Rough figures, taken from calculations and perturbed at random.

In the case of Ga0.8125In0.1875Sb/Ga0.9375In0.0625Sb on a (001) GaSb substrate, the hole barrier from the first layer into the second from approximate HSE06 + SOC is 0.04 eV.
For CaHfO3/LaGa0.5In0.5O3 on K0.5Ag0.5TaO3(001), the hole barrier from the first layer into the second expected from approximate dielectric-dependent hybrid + SOC is about -0.59 eV.
According to approximate HSE06 + SOC, the hole barrier from the first layer into the second for MgS0.3125Te0.6875/Hg0.25Cd0.75Se on GaSb(001) equals 0.03 eV.
For Al0.4375Ga0.5625Sb/In0.875Al0.125As0.875Sb0.125 on InAs(001), the hole barrier from the first layer into the second at the approximate HSE06 + SOC level of theory is 0.4 eV.
The entry for In0.0625Ga0.9375As0.625P0.375/In0.5Al0.3125Ga0.1875P on GaAs(001) records the approximate HSE06 + SOC hole barrier from the first layer into the second as 0.5 eV.
Within the approximate HSE06 + SOC approximation, the hole barrier from the first layer into the second for Ga0.5Al0.5As/Ga0.0625Al0.9375As on a (001) GaAs substrate takes the value about 0.19 eV.
